Machine-learning estimates, not calculations

Task: estimate the ML-estimated r2SCAN+rVV10 result for orthorhombic Sr₂Ge(001) on a hexagonal GaN(101̄0) substrate.
Answer: work of separation 1.5 J/m²

Q: What does ML-estimated r2SCAN+rVV10 give for P63/mmc Zr(0001) on Fm-3m ThO2(110) (remark: this method failed a lab check: work of separation)?
A: The work of separation is 1.5 J/m².

Q: What does ML-estimated r2SCAN+rVV10 give for R-3c Ga2O3(0001) on R-3m Ba3As2O8(0001)?
A: The work of separation is 1.3 J/m².

Task: estimate the ML-estimated r2SCAN+rVV10 result for cubic Cu₃Au(110) on a tetragonal MgH₂(110) substrate (remark: this method failed a lab check: work of separation).
Answer: work of separation 1.4 J/m²

Task: estimate the ML-estimated r2SCAN+rVV10 result for Pm-3m HoTl(111) on Pm-3m HfRu(111).
Answer: work of separation 3.5 J/m²

Task: estimate the ML-estimated r2SCAN+rVV10 result for Nowotny–Juza LiZnN(100) on an orthorhombic Ag₂BaSnS₄(001) substrate.
Answer: work of separation 1 J/m²

Task: estimate the ML-estimated r2SCAN+rVV10 result for pyroxene-type BiGaO₃(001) on an orthorhombic Y₃TaO₇(010) substrate.
Answer: work of separation 1.4 J/m²

Q: What does ML-estimated r2SCAN+rVV10 give for Fm-3m Au(111) on C2/c Pd5B2(201)?
A: The work of separation is 2.7 J/m².

Task: estimate the ML-estimated r2SCAN+rVV10 result for Fd-3m SrPd2(111) on Pm-3m PrCd(110).
Answer: work of separation 1.9 J/m²

Q: What does ML-estimated r2SCAN+rVV10 give for full-Heusler Co₂FeSi(111) on a cubic LaSn₃(110) substrate?
A: The work of separation is 3 J/m².

Task: estimate the ML-estimated r2SCAN+rVV10 result for cubic Ca(110) on a D03 Fe₃Si(110) substrate.
Answer: work of separation 1.9 J/m²

Q: What does ML-estimated r2SCAN+rVV10 give for Ir(111) on TiSi2(111) (C54 structure) (remark: this method has passed no lab check, and failed one on pairs that react)?
A: The work of separation is 4.2 J/m².

Q: What does ML-estimated r2SCAN+rVV10 give for Fm-3m HfB12(110) on Pm-3m TlCl(110) (remark: this method failed a lab check: work of separation)?
A: The work of separation is 1.2 J/m².

Task: estimate the ML-estimated r2SCAN+rVV10 result for cubic Laves phase YRh₂(110) on a monoclinic Cu₆Sn₅(001) substrate.
Answer: work of separation 3.1 J/m²

Q: What does ML-estimated r2SCAN+rVV10 give for orthorhombic BaAg₂(112) on a cubic ZrO₂(111) substrate (remark: this method failed a lab check: work of separation)?
A: The work of separation is 1 J/m².

Q: What does ML-estimated r2SCAN+rVV10 give for cubic C(111) on an orthorhombic Ca₃SiO(100) substrate?
A: The work of separation is 1.9 J/m².

Task: estimate the ML-estimated r2SCAN+rVV10 result for orthorhombic WTe₂(001) on a monoclinic TaSb₂(101̄) substrate.
Answer: work of separation 0.3 J/m²

Task: estimate the ML-estimated r2SCAN+rVV10 result for cubic LaNi₂(110) on a hexagonal GaN(101̄0) substrate (remark: this method failed a lab check: work of separation).
Answer: work of separation 2.3 J/m²

Q: What does ML-estimated r2SCAN+rVV10 give for D0a Cu₃Al(100) on a cubic LuRh₂(111) substrate?
A: The work of separation is 4 J/m².

Q: What does ML-estimated r2SCAN+rVV10 give for I-42m Zr3GeO8(001) on P-1 HfZrO4(001) [baddeleyite (001)]?
A: The work of separation is 3.5 J/m².

Task: estimate the ML-estimated r2SCAN+rVV10 result for CuAu-type NbIr(100) on a rhombohedral CaSnF₆(112̄0) substrate (remark: this method failed a lab check: work of separation).
Answer: work of separation 2.7 J/m²

Task: estimate the ML-estimated r2SCAN+rVV10 result for tetragonal TiAl₃(112) on a hexagonal PtSn(101̄0) substrate.
Answer: work of separation 2 J/m²

Task: estimate the ML-estimated r2SCAN+rVV10 result for Ir(001) on Mo2N(001) (anti-anatase structure) (remark: this method has passed no lab check, and failed one on pairs that react).
Answer: work of separation 4.6 J/m²

Q: What does ML-estimated r2SCAN+rVV10 give for orthorhombic Cr₃C₂(001) on a tetragonal ZrAl₃(001) substrate?
A: The work of separation is 4.3 J/m².